Machine-learning estimates, not calculations

monoclinic hafnia, pair made of a hafnium monovacancy and iron in an interstitial position | ML-estimated HSE (remark: shallow levels aren't counted) | (+3/+2) CTL above the VBM: 0.51 eV